Rough figures, taken from calculations and perturbed at random.

Approximate r2SCAN puts the pairing energy (Cl_O^{+1} + In_Zn^{+1} → (Cl_O–In_Zn)^{+2}, positive if bound) for a Cl dopant on an O site neighboring an In dopant on a Zn site in wurtzite zinc monoxide at about -1.0 eV.
For Ga on Al's site next to interstitial H in wurtzite AlN (P63mc), the approximate HSE06 pairing energy (E_F at the VBM, positive if bound) is about -0.10 eV.
Within the approximate HSE06 approximation, the pairing energy (Fermi level at the host's own trapped hole's level, positive if bound) for Al on Zr's site next to Hf on Zr's site in monoclinic ZrO2 (P21/c) (remark: the host may rearrange around Al_Zr–Hf_Zr(+1); the host may rearrange around Al_Zr(+1)) takes the value 0.4 eV.
For a P dopant on a Si site neighboring a P dopant on a Si site in zircon (ZrSiO4) (remark: some electrons of P_Si–P_Si(-4) may be the host's own; P_Si–P_Si(-4) may not be converged; some electrons of P_Si(-3) may be the host's own), approximate HSE06 gives the pairing energy (Fermi level at the host's own trapped electron's level, positive if bound) as -0.3 eV.
Next is a Mg dopant on a Hf site neighboring Li at an interstitial site in baddeleyite-type hafnium(IV) oxide (remark: the host may rearrange around Mg_Hf–Li_i(+1); the host may rearrange around Mg_Hf(+2)), where approximate HSE06 puts the pairing energy (Fermi level at the host's own trapped hole's level, positive if bound) at about -0.32 eV.
The table lists the approximate r2SCAN pairing energy (P_Ge^{+1} + S_Ge^{0} → (P_Ge–S_Ge)^{+1}, positive if bound) for a substitutional P atom neighboring a substitutional S atom in diamond-cubic germanium (Fd-3m) as 0.89 eV.
Question: For Ca on Hf's site next to S on O's site in monoclinic HfO2 (P21/c), what is the pairing energy (Ca_Hf^{-2} + S_O^{0} → (Ca_Hf–S_O)^{-2}, positive if bound) in approximate PBE0? Answer: about 0.0 eV.
Note on B on Si's site next to Mg on Si's site in α-quartz SiO2 (P3221) (remark: B_Si–Mg_Si(-3) may not be converged): pairing energy (E_F at the CBM, positive if bound) with approximate HSE06 is about -1.93 eV.
According to approximate HSE06, the pairing energy (E_F at midgap, positive if bound) for Ge on Si's site next to interstitial Na in diamond cubic Si (Fd-3m) equals 0.07 eV.
Approximate HSE06 puts the pairing energy (E_F at the CBM, positive if bound) for a Hf dopant on an In site neighboring an O interstitial in bixbyite diindium trioxide at 1.34 eV.
System: a La dopant on a Zr site neighboring a Ta dopant on a Zr site in monoclinic zirconium(IV) oxide; functional: approximate HSE06; pairing energy (La_Zr^{-1} + Ta_Zr^{0} → (La_Zr–Ta_Zr)^{-1}, positive if bound): about 0.1 eV.
For the pairing energy (Cd_Ga^{-1} + F_i^{0} → (Cd_Ga–F_i)^{-1}, positive if bound) for a Cd dopant on a Ga site neighboring F at an interstitial site in wurtzite gallium mononitride (P63mc) (remark: Cd_Ga–F_i can rearrange into a lower defect; F_i can rearrange into a lower defect), the approximate HSE06 value is about -0.1 eV.
The approximate r2SCAN functional places the pairing energy (P_Si^{+1} + vanadium_Si^{+1} → (P_Si–vanadium_Si)^{+2}, positive if bound) for a P dopant on a Si site neighboring a vanadium dopant on a Si site in 4H-carborundum at about -0.05 eV.
